Machine-learning estimates, not calculations

Calculations on a vacancy of O next to interstitial vanadium (V, which isn't a vacancy) in rutile SnO2 (P42/mnm) with estimated HSE06 (remark: shallow levels aren't counted) yield a charge-state transition level (+/2+) referenced to the VBM of 2.28 eV.
Calculations on a complex of Ag occupying one Hf site and Al at a site normally held by Hf at nearest-neighbour separation in monoclinic HfO2 with surrogate HSE06 (remark: shallow levels aren't counted) yield a -2/-3 transition level relative to the CBM (downward) of 3.43 eV.
With estimated HSE06, we obtain for a C_O substitution paired with substitutional Mn on the Si sublattice in zircon-type ZrSiO4 (remark: shallow levels aren't counted) a transition level above valence band (-1/-2) of 4.57 eV.
Calculations on Si on interstitial sites, q = 0 in Ga2O3 (β-phase) with ML-estimated r2SCAN yield a migration barrier of 0.62 eV.
Calculations on Cu occupying one Sn site and Be at an interstitial site on neighbouring sites in romarchite (SnO) with ML-estimated HSE06 yield a defect-pair binding energy for Cu_Sn(-1) + Be_i(+2) → Cu_Sn–Be_i(+1) of 1.08 eV.
With ML-HSE06, we obtain for the 1NN complex of a single Sc atom replacing Si with a single Sn atom replacing Si in α-quartz SiO2 an energy released by the reaction Sc_Si(-1) + Sn_Si(-1) → Sc_Si–Sn_Si(-2) of -1.07 eV.
With estimated HSE06, we obtain for a complex of the C vacancy and a Si atom at an interstitial site in beta-SiC a binding energy (positive if they attract) (Fermi level at the valence band's top) of 0.74 eV.
With ML-predicted HSE06, we obtain for Zr on the Al site paired with a N atom at an interstitial site in α-Al2O3 a pair binding energy at total charge +2 of -0.01 eV.
Calculations on Mo on the C site next to a vacancy on the C site in diamond with ML-estimated HSE06 (remark: shallow levels aren't counted) yield a E(-1/-2) − E_VBM of 4.57 eV.
Calculations on the In_Ga-V_Ga complex in wurtzite GaN (P63mc) with ML-HSE06 yield a Fermi-level-dependent binding energy at the valence band's top of 0.08 eV.
With surrogate r2SCAN, we obtain for I_i in charge state +1 in GaP (zinc-blende) a diffusion barrier of 1.1 eV.
Calculations on interstitial Na beside Ti replacing a Zr atom in monoclinic ZrO2 with ML-estimated HSE06 yield a binding energy of the 0 complex of 0.68 eV.
With ML-predicted r2SCAN, we obtain for Re migration by the interstitial mechanism in Si2N2O (Cmc21) (orthorhombic, charge +1) a migration barrier of 0.82 eV.
With surrogate r2SCAN, we obtain for Sn migration by the interstitial mechanism in Y3Al5O12 (Ia-3d) (garnet, charge +2) an activation energy for migration of 1.12 eV.
With ML-estimated HSE06, we obtain for a nearest-neighbor pair of a Ta atom occupying a Si site and As in place of one Si atom in β-Si3N4 (remark: shallow levels aren't counted) a transition level for -1/-2 relative to the VBM of 4.55 eV.
With ML-HSE06, we obtain for silver on a lattice site neighboring vanadium in an interstitial position in diamond cubic silicon (remark: shallow levels aren't counted) a transition level ε(+2/+1) measured from the VBM of 0.13 eV.